Estimates for ideal, clean interfaces

| formula | method | remark | work of separation [J/m²] |
|---|---|---|---|
| Pbcn Mo2C(101) on P-6m2 NbN(10-10) | ML-r2SCAN+rVV10 | - | 3.44 |
| P4/mbm Hf3Ge2(110) on Pm-3m Ni3Si(100) | ML-r2SCAN+rVV10 | - | 4.64 |
| Pmmn Ag3Sn(001) on Pnnm RuSb2(010) | ML-r2SCAN+rVV10 | this method failed a lab check: work of separation | 1.39 |
| La(001) on TaN-ended TaN(10−11) (tungsten carbide structure) | ML-r2SCAN+rVV10 | this method has passed no lab check, and failed one on pairs that react | 3.01 |
| P-3m1 Sb2Te(0001) on I41/amd Sn(110) | ML-r2SCAN+rVV10 | - | 0.55 |
| LiO(0001)/MgGeAs₂(100) stack | ML-r2SCAN+rVV10 | - | 1.1 |
| Ru(0001)/SrMg₂Sb₂(0001) stack | ML-r2SCAN+rVV10 | this method failed a lab check: work of separation | 2.15 |
| Ba₃P₂O₈(0001)/CaPdF₆(011̄2) stack | ML-r2SCAN+rVV10 | - | 0.39 |
| NdTe(100)/VP(101̄0) stack | ML-r2SCAN+rVV10 | - | 1.42 |
| V₃B₂(201)/WC(101̄0) stack | ML-r2SCAN+rVV10 | - | 5.58 |
| Cmcm HfSi2(021) on Fm-3m Al(111) | ML-r2SCAN+rVV10 | - | 2 |
| Cd(101̄0)/SiC(110) [F4̄3m] stack | ML-r2SCAN+rVV10 | this method failed a lab check: work of separation | 1.79 |
| Al(111)/PdTe(0001) stack | ML-r2SCAN+rVV10 | - | 2.62 |
| Rh₂P(110)/ThOS(001) stack | ML-r2SCAN+rVV10 | this method failed a lab check: work of separation | 1.21 |
| Pt(001) on a tugarinovite-structured MoO₂(100) substrate | ML-r2SCAN+rVV10 | this method has passed no lab check, and failed one on pairs that react | 2.03 |
| MgB₂(101̄0)/Li(110) stack | ML-r2SCAN+rVV10 | - | 2.97 |
| ScGe(001)/Cr₂O₃(011̄2) stack | ML-r2SCAN+rVV10 | this method failed a lab check: work of separation | 2.39 |
| LuRh₂(111)/Au(111) stack | ML-r2SCAN+rVV10 | - | 3.3 |
| TiSi₂(001) [Fddd]/In₆WO₁₂(0001) stack | ML-r2SCAN+rVV10 | this method failed a lab check: work of separation | 1.79 |
| VN(100)/Co₂Al₉(001) stack | ML-r2SCAN+rVV10 | - | 2.14 |
| R-3 NaBiO3(0001) on R-3 ZnPtF6(01-12) | ML-r2SCAN+rVV10 | - | 0.41 |
| Pt(111)/BP(100) stack | ML-r2SCAN+rVV10 | this method failed a lab check: work of separation | 4.38 |
| CuPd(110) on TiSi2(111) (C49 structure) | ML-r2SCAN+rVV10 | this method has passed no lab check, and failed one on pairs that react | 3.47 |
| Immm Li2PdO2(001) on P63mc PbI2(0001) | ML-r2SCAN+rVV10 | - | 0.21 |
| TiAlN₂(001) [rock salt (100)]/AgAlO₂(101̄0) stack | ML-r2SCAN+rVV10 | this method failed a lab check: work of separation | 2.1 |
| CuZn(110) on a rock salt-structured HfN(001) substrate | ML-r2SCAN+rVV10 | this method has passed no lab check, and failed one on pairs that react | 2.49 |
| Fm-3m VN(100) on Cmcm SrSn(111) | ML-r2SCAN+rVV10 | - | 0.96 |
| P42/mnm V8N(110) on I4/mmm Mn2Au(001) | ML-r2SCAN+rVV10 | - | 4.02 |
| Cu₂CdSiSe₄(110)/CaCd₂P₂(101̄1) stack | ML-r2SCAN+rVV10 | - | 0.56 |
| P6/mmm BaAg5(10-10) on P-3m1 SrMg2N2(10-11) | ML-r2SCAN+rVV10 | this method failed a lab check: work of separation | 1.2 |
| Cu(110)/ThRh₃(100) stack | ML-r2SCAN+rVV10 | - | 3.75 |
| monoclinic Ga₂O₃(100)/cubic GeTe(100) stack | ML-r2SCAN+rVV10 | - | 0.42 |